Estimated by a model fitted to DFT

Crystal	Method	Remark	W_sep [J m-2]
P6/mmm HfB2(11-20)/P4_2/mnm MoO2(001) interface	estimated r2SCAN+rVV10	-	3.04
P4/mbm Hf3Si2(100) on I-42d SiO2(100)	estimated r2SCAN+rVV10	this method failed a lab check: work of separation	2.97
Fd-3m LaPt2(110)/Pm-3m PaIr3(110) interface	estimated r2SCAN+rVV10	-	4.2
P4/nmm ThOS(001)/P4mm PbTiO3(100) interface	estimated r2SCAN+rVV10	-	1.04
Li(110) bonded to MgCO3(10−14)	estimated r2SCAN+rVV10	this method failed a lab check: a work of adhesion's change between two substrates	0.74
I-42d AgInSe2(110)/Fm-3m BaF2(110) interface	estimated r2SCAN+rVV10	-	0.58
Pm-3m VRh3(100)/Fm-3m TiC(100) interface	estimated r2SCAN+rVV10	-	4.08
Pm-3n Nb3Sn(111)/P-3m1 NiTe2(0001) interface	estimated r2SCAN+rVV10	-	2.46
Pm-3m MgPd(100)/P4/nmm Bi2OS2(001) interface	estimated r2SCAN+rVV10	this method failed a lab check: work of separation	1.18
I4_1/amd WB(001)/Fm-3m Li2Te(110) interface	estimated r2SCAN+rVV10	this method failed a lab check: work of separation	0.95
P4/mbm YB4(100)/Pnma Ru2Si(001) interface	estimated r2SCAN+rVV10	-	3.32
Pnnm NiSb2(101)/P6_3/mmc MnTe(10-10) interface	estimated r2SCAN+rVV10	this method failed a lab check: work of separation	0.69
I4/mmm TaNi2(110)/I4/mmm MoSi2(101) interface	estimated r2SCAN+rVV10	-	4.35
P-3m1 Sb2Te(0001)/F-43m AlSb(111)B interface	estimated r2SCAN+rVV10	this method failed a lab check: work of separation	0.48
Fm-3m CdO(100)/F-43m BAs(110) interface	estimated r2SCAN+rVV10	-	1.44
Ima2 Ba2In2O5(100)/P6_3/mmc AgAlO2(10-10) interface	estimated r2SCAN+rVV10	-	1.36
Al(001) bonded to CdF2(111)	estimated r2SCAN+rVV10	this method failed a lab check: a work of adhesion's change between two substrates	1.03
F-43m ZnTe(100)/P-3m1 HfS2(0001) interface	estimated r2SCAN+rVV10	-	0.26
Fm-3m PbSe(100) on I-42d CuPN2(101)	estimated r2SCAN+rVV10	-	1.5
P63/mcm Zr5Si3(10-10) on I4/mmm ZrAl3(001)	estimated r2SCAN+rVV10	-	3.4
R-3m Ti5Al2C3(0001) on Fm-3m Ag(111)	estimated r2SCAN+rVV10	-	3.26
P4_12_12 Ti5Si4(001)/P6/mmm VB2(10-12) interface	estimated r2SCAN+rVV10	-	4.11
Pm-3m PdCu3(100)/R-3c Ti2O3(0001) interface	estimated r2SCAN+rVV10	-	2.31
P6_3/mmc Co(0001)/Fm-3m CoSi2(111) interface	estimated r2SCAN+rVV10	-	4.01
P4/mmm SrNb4O6(001)/Fm-3m LaBi(100) interface	estimated r2SCAN+rVV10	-	0.82
I4/mmm In(101)/Pmmn Ag3Sn(021) interface	estimated r2SCAN+rVV10	-	1.27
R3m NiS(10-11)/P-6m2 MoP(0001) interface	estimated r2SCAN+rVV10	-	3.66
Hf(0001) bonded to Ti-terminated Ti2SC(0001)	estimated r2SCAN+rVV10	this method has passed no lab check, and failed one on pairs that react	3.87
Pm-3m ScPt3(110)/I-42d CuGaSe2(101) interface	estimated r2SCAN+rVV10	this method failed a lab check: work of separation	2.08
Pnma Cr3C2(001) on P21/c La2Si2O7(011)	estimated r2SCAN+rVV10	this method failed a lab check: work of separation	1.12
P6_3/mmc Sr(10-10)/Pnma ZrGe(010) interface	estimated r2SCAN+rVV10	-	1.71
Fm-3m TiC(100)/Fd-3m MgCu2(100) interface	estimated r2SCAN+rVV10	-	2.51